Estimated by a model fitted to DFT

According to ML-r2SCAN+rVV10, Ag₂O(110) [Pn3̄m] covered by LaRh(010) [Cmcm] (remark: this method failed a lab check: work of separation) has an ideal work of separation (W_sep) of 3.15 J m⁻². At the ML-r2SCAN+rVV10 level, YF₃(010) [Pnma] covered by Rb₂S(110) [Fm3̄m] shows an ideal work of separation (W_sep) of 0.4 J m⁻². At the ML-r2SCAN+rVV10 level, RbSmO₂(101̄4) [R3̄m] covered by HfH₂(101) [I4/mmm] (remark: this method failed a lab check: work of separation) shows an ideal work of separation (W_sep) of 0.77 J m⁻². At the ML-r2SCAN+rVV10 level, MgAl₂O₄(110) [Fd3̄m] covered by Nb₃S₄(101̄0) [P6₃/m] (remark: this method failed a lab check: work of separation) shows an ideal work of separation (W_sep) of 1.12 J m⁻². At the ML-r2SCAN+rVV10 level, SrBi₂O₄(100) [C2/m] covered by NbB(001) [Cmcm] (remark: this method failed a lab check: work of separation) shows an ideal work of separation (W_sep) of 1.03 J m⁻². At the ML-r2SCAN+rVV10 level, RbTmO₂(101̄4) [R3̄m] covered by Ti₂GaC(0001) [P6₃/mmc] (remark: this method failed a lab check: work of separation) shows an ideal work of separation (W_sep) of 1.89 J m⁻². According to ML-r2SCAN+rVV10, CuI(101̄0) [P6₃mc] covered by Fe₃Al₂Si₄(010) [Cmcm] (remark: this method failed a lab check: work of separation) has an ideal work of separation (W_sep) of 1.34 J m⁻². According to ML-r2SCAN+rVV10, ZrN(100) [Fm3̄m] covered by Pd(110) [Fm3̄m] has an ideal work of separation (W_sep) of 3.2 J m⁻². At the ML-r2SCAN+rVV10 level, AuBr(001) [P4₂/ncm] covered by TiTc(100) [Pm3̄m] (remark: this method failed a lab check: work of separation) shows an ideal work of separation (W_sep) of 2.36 J m⁻². According to ML-r2SCAN+rVV10, Fd-3m LaRu2(111) on Immm Li2PdO2(001) (remark: this method failed a lab check: work of separation) has an ideal work of separation (W_sep) of 1.47 J m⁻². According to ML-r2SCAN+rVV10, Hf₂S(101̄2) [P6₃/mmc] covered by SrSn(111) [Cmcm] has an ideal work of separation (W_sep) of 1.92 J m⁻². At the ML-r2SCAN+rVV10 level, In(101) [I4/mmm] covered by Nb₂C(201) [Pnma] shows an ideal work of separation (W_sep) of 2.75 J m⁻². At the ML-r2SCAN+rVV10 level, Fd-3m ZrMo2(111) on I-42m V3S(110) shows an ideal work of separation (W_sep) of 4.14 J m⁻². According to ML-r2SCAN+rVV10, Li₂S(110) [Fm3̄m] covered by BiInO₃(100) [Pna2₁] has an ideal work of separation (W_sep) of 1.18 J m⁻². At the ML-r2SCAN+rVV10 level, Ba₂NF(0001) [R3̄m] covered by W₂C(101) [Pbcn] (remark: this method failed a lab check: work of separation) shows an ideal work of separation (W_sep) of 1.44 J m⁻². According to ML-r2SCAN+rVV10, Pmn21 AgCd2GaS4(100) on Cmce KO(010) has an ideal work of separation (W_sep) of 0.73 J m⁻². At the ML-r2SCAN+rVV10 level, I4/mmm In(101) on Cmcm ZrSi(001) shows an ideal work of separation (W_sep) of 1.64 J m⁻². At the ML-r2SCAN+rVV10 level, Al₂O₃(011̄2) [R3̄c] covered by Er(0001) [P6₃/mmc] (remark: this method failed a lab check: work of separation) shows an ideal work of separation (W_sep) of 2.13 J m⁻². At the ML-r2SCAN+rVV10 level, the CuPd(110)–BaO-terminated BaZrO₃(001) (cubic perovskite type) interface (remark: this method failed a lab check: a work of adhesion's change between two substrates) shows a separation work of 1.04 J m⁻². According to ML-r2SCAN+rVV10, the Na(110)–TiO₂(001) (brookite structure) interface (remark: this method failed a lab check: a work of adhesion's change between two substrates) has a separation work of 1.15 J m⁻². At the ML-r2SCAN+rVV10 level, SrCO₃(101) [Pnma] covered by SmRh(110) [Pm3̄m] (remark: this method failed a lab check: work of separation) shows an ideal work of separation (W_sep) of 1.09 J m⁻². At the ML-r2SCAN+rVV10 level, Fd-3m LuIr2(111) on Pmmn Cu3Ge(100) shows an ideal work of separation (W_sep) of 3.62 J m⁻². At the ML-r2SCAN+rVV10 level, P2/c InNbO4(110) on Cmcm CaSO4(001) shows an ideal work of separation (W_sep) of 0.55 J m⁻². At the ML-r2SCAN+rVV10 level, BeO(101̄0) [P6₃mc] covered by SrGeTeO₆(112̄0) [P312] shows an ideal work of separation (W_sep) of 1.11 J m⁻². At the ML-r2SCAN+rVV10 level, ZrB₁₂(100) [Fm3̄m] covered by Co(100) [Fm3̄m] shows an ideal work of separation (W_sep) of 4.5 J m⁻². According to ML-r2SCAN+rVV10, P63/mmc Ti3Al(0001) on P63/mmc AgCoO2(0001) (remark: this method failed a lab check: work of separation) has an ideal work of separation (W_sep) of 2.84 J m⁻². At the ML-r2SCAN+rVV10 level, K₂PtCl₄(001) [P4/mmm] covered by Ti₅Se₄(110) [I4/m] (remark: this method failed a lab check: work of separation) shows an ideal work of separation (W_sep) of 0.6 J m⁻². At the ML-r2SCAN+rVV10 level, SrGeTeO₆(112̄0) [P312] covered by TaBO₄(110) [I4₁/amd] shows an ideal work of separation (W_sep) of 1.61 J m⁻². According to ML-r2SCAN+rVV10, NaTmS₂(0001) [R3̄m] covered by TiSe(101̄0) [P6₃/mmc] (remark: this method failed a lab check: work of separation) has an ideal work of separation (W_sep) of 0.24 J m⁻². At the ML-r2SCAN+rVV10 level, P63/mcm Hf5Ge3(0001) on F-43m CdS(111)B (remark: this method failed a lab check: work of separation) shows an ideal work of separation (W_sep) of 2.68 J m⁻². At the ML-r2SCAN+rVV10 level, ThGe(100) [Fm3̄m] covered by YH₂(111) [Fm3̄m] shows an ideal work of separation (W_sep) of 1.55 J m⁻². At the ML-r2SCAN+rVV10 level, Im-3m Cr(110) on P4/mbm Nb3B2(111) shows an ideal work of separation (W_sep) of 4.39 J m⁻².